# Values estimated by a neural network (not calculations)

When fluorite ThO2(110) on a tetragonal InGaP2(100) [zincblende (110)] substrate is calculated with ML-r2SCAN+rVV10 with HSE06 band edges, the valence offset (film less substrate) is -3.09 eV.

When hexagonal BN(0001) on a rhombohedral KErTe2(0001) substrate is calculated with ML-r2SCAN+rVV10 with HSE06 band edges (remark: 4f levels left out), the valence offset (film less substrate) is -4.86 eV.